Surrogate-model predictions

| Formula | Space group | Case | Theory | Remark | Result |
|---|---|---|---|---|---|
| 4H-SiC | - | complex of Pt substituting for C and Zn at a C site | ML-predicted HSE06 | - | pair binding energy for a Fermi level at the conduction band's bottom -0.32 eV |
| fluorite CaF2 | - | gallium atom occupying a fluorine site next to silicon at a fluorine site | estimated HSE06 | - | binding energy (positive if they attract) (between neutral defects) 3.93 eV |
| monoclinic ZrO2 | P21/c | Ti at a site normally held by Zr immediately neighbouring one Nb atom in place of a host Zr atom | ML-HSE06 | shallow levels aren't counted | -1/-2 charge-state transition energy above the VBM 4.66 eV |
| rutile GeO2 | - | complex of one Co atom in an interstitial position and a single Be atom replacing Ge at nearest-neighbour separation | ML-estimated HSE06 | shallow levels aren't counted | +2/+1 thermodynamic level (from VBM) 0.19 eV |